| Crystal | Space group | Case | Functional | Remark | Result |
|---|---|---|---|---|---|
| TaN/AlGaN2(000-1) interface | - | - | ML-r²SCAN with HSE06 band edges | this method failed a lab check | barrier height ΦBn 1.88 eV |
| TlTcBr5 | C2/c, No. 15 | - | ML-r²SCAN+rVV10 | - | hole effective mass mp* 2.45 m₀ |
| crystalline TiYC2/a-Al2O3 interface | - | - | ML-DFT (r2SCAN) | a learned potential made the glass | unrelaxed work of adhesion 3.46 J/m^2 |
| Na3Tl(PO4)2 | C2/m, No. 12 | T/K = 300 | ML-DFT (r2SCAN) | - | isotopically pure lattice thermal conductivity 1.39 W/m·K |